Machine-learning estimates, not calculations

ML-HSE06 hybrid DFT run on InGaZnO4 in P2/m, no. 10, Ca_In-Sr_Ga pair, alloy with ordered site occupancy (remark: shallow levels aren't counted) finished: transition level ε(0/1-) measured from the VBM = 0.77 eV
surrogate HSE06 hybrid DFT run on zinc-blende Si0.5Ge0.5 in F-43m, no. 216, F_Ge-Sn_Ge pair, alloy with ordered site occupancy (remark: shallow levels aren't counted) finished: transition level ε(1+/1-) measured from the VBM = 0.79 eV